Approximate values: calculated results with some random noise added.

The approximate r2SCAN meta-GGA highest solute-jump saddle-point energy Esp for the Al–vacancy pair moving on the Ge sublattice in rutile GeO2 (q = -5) (remark: The guest and the vacancy have formal charges of one sign, so they may repel, and be kept together only by the definition) is about 1.92 eV.
The approximate HSE06 hybrid DFT result for the (2+/0) thermodynamic transition level below the conduction band edge of the N_O–Ga_i center in monoclinic Ga2O3 is about 0.63 eV.
For Y on Hf's site next to interstitial H in HfO2 (Pca21), the approximate HSE06 hybrid DFT binding energy of the complex for neutral pair from neutral constituents (energy released on pairing) is 5.46 eV.
In the case of a Σ5(310) grain boundary in Cu with C in hole 2 and C for its roomy atom and S for its tight atom, the segregation energy per defect from approximate LDA (VASP, on a learned potential's structure, mesh ang: 32) is -1.3 eV.
With the approximate r2SCAN meta-GGA functional, the activation energy for diffusion for Si migration by the vacancy mechanism in Mo (Im-3m, bcc, on Mo's site, paired with a vacancy of Mo) works out to about 4.68 eV.
